Values estimated by a neural network

Formula  Space group  System  Theory  Remark  Result
TlTaSBr₄  C2  -  ML-HSE06  -  estimated electronic band gap 2.52 eV
AlMo(BO₃)₂  R3̄  (101̄4) face  ML-r2SCAN  -  surface energy 1.27 J/m2
RbInTe2  I-42d  Te on In's site  ML-r2SCAN+rVV10 with HSE06 band edges  further charges may be stable  charge-state transition level (0/1-) referenced to the VBM 0.95 eV
BaZrO3/PbSnO3 on BaSnO3(001)  -  -  an ML model of a dielectric-dependent hybrid with spin–orbit coupling  this method failed a lab check  band offset VBM(BaZrO₃) − VBM(PbSnO₃) -0.75 eV
Os₂SnSi₃  C222₁  -  ML-r2SCAN  -  effective mass of holes 0.47 m_0
I4₁/a BaAu₂O₄(100)/I4₁/amd ScPO₄(100) heterointerface  -  -  ML-r2SCAN+rVV10 with HSE06 band edges  -  band offset VBM(BaAu₂O₄) − VBM(ScPO₄) 1.58 eV
Sc₂Zr₅O₁₃  P1  fluorine substitutional on oxygen, in the growth regime where the defect forms most readily  ML-r2SCAN with HSE06 band edges  further charges may be stable  defect formation energy at mid-gap -1.47 eV
Sr3SbN  Pm-3m  -  ML-r2SCAN and r2SCAN+rVV10  -  static dielectric constant 28.6
AlFeO₃  R3̄c  (101̄4) face  ML-r2SCAN  -  ionisation energy 6.50 eV
amorphous Mg0.8B0.2O1.1 on SiGe3  -  -  ML-r2SCAN with hybrid band edges  a learned potential made the glass; this method failed a lab check  conduction band offset (Mg₀.₈B₀.₂O₁.₁ relative to SiGe₃) 2.51 eV
kiddcreekite (Cu₆SnWS₈)  -  magnesium substitutional on copper  ML-HSE06  further charges may be stable  charge-state transition level (1+/0) referenced to the VBM 1.26 eV
Ba4ZrO6  R-3c  -  ML-r2SCAN and HSE06  -  ε_inf 3.87
P-6m2 NbN(10-10) on Pnma YF3(010)  -  -  ML-r2SCAN+rVV10 with HSE06 band edges  this method failed a lab check  electron barrier height 5.00 eV
film of Fm3̄m Ir(100) on Pnnm OsSb₂(010)  -  -  ML-r2SCAN+rVV10 with HSE06 band edges  this method failed a lab check  electron barrier height 0.10 eV
MnAsCrO₆  P3̄1c  -  ML-r2SCAN  -  unscreened plasma frequency 1.14 eV
CrPSe₃ bilayer  -  -  ML-r2SCAN+rVV10  this method failed a lab check  work of separation 0.287 J/m2